- monoclinic CuBSeS (Cc), Co$_\text{Cu}$ defect: ML-r2SCAN with HSE06 band edges (remark: further charges may be stable) transition level above valence band (+1/0) 0.80 eV
- tetragonal Ag$_{2}$IrAu$_{9}$ (P4/mmm): ML-DFT-r2SCAN estimated band gap 0.00 eV
- tetragonal MoSiCa (I4$_{1}$md), (100) face: ML-DFT-r2SCAN surface energy 1.22 J/m²
- tetragonal Hf$_{2}$SnGeO$_{8}$ (I-42m), (112) face: ML-DFT-r2SCAN ionization energy 7.25 eV
- tetragonal Ti$_{4}$Fe (I4/m), (121) face: ML-DFT-r2SCAN surface energy 2.01 J/m²
- hexagonal Ca$_{3}$MgCo$_{8}$O$_{16}$ (P-6), (11-20) face: ML-DFT-r2SCAN ionization energy 4.34 eV
- MgO(100) [Fm-3m]/BaS$_{3}$(100) [P-42$_{1}$m] interface: ML-r2SCAN+rVV10 with HSE06 band edges valence offset (film less substrate) -0.63 eV
- orthorhombic O$_{2}$RuIr (Amm2): ML-DFT-r2SCAN plasma frequency 5.12 eV